About these data: all values are estimated by a machine-learned model of the named method and are neither calculated nor measured. Some random noise has been added.

The ML-estimated r²SCAN relaxed interfacial work of separation for a film of Pd(111) on ZnO(10-10) with Cl at a coverage of 2/3 ML at the interface (remark: not checked against measurements) is about 0.3 J/m2.
The table lists the ML-estimated r²SCAN interfacial work of separation (both surfaces relaxed, impurity retained by the one that binds it more strongly) for CoAl(110) on Co-terminated CoSi(111) with 9.0 atoms of Cl per square nanometre trapped beneath the film (remark: not checked against measurements) as about 0.1 J/m2.
Using ML-estimated r²SCAN+rVV10, we find that the work of separation (relaxed, with the impurity staying on whichever surface gives the lower energy) for Al3Sc(111) deposited over 0.31 ML of C on B-terminated HfB2(0001) (remark: this method has passed no lab check, and failed one on pairs that react) is about 3.53 J/m2.
With ML-estimated r²SCAN, the work of separation for the interface between Bi(0001) and Ti-terminated TiB2(0001) containing S impurities at 1.3e15 cm⁻² (remark: not checked against measurements) is about 0.4 J/m2.
ML-estimated r²SCAN relaxed work of separation (impurity left on the energetically preferred surface) for HfSi(210) covered first with Zr at 0.88 monolayer coverage and then with Al3Sc(111) (remark: not checked against measurements): 2.4 J/m2.
The ML-estimated r²SCAN+rVV10 functional places the relaxed film-substrate work of separation for the Pd(111)/corundum-structured In2O3(11-20) interface after the addition of 0.86 ML of Ti (remark: this method failed a lab check: a work of adhesion's change between two substrates) at 4.31 J/m2.
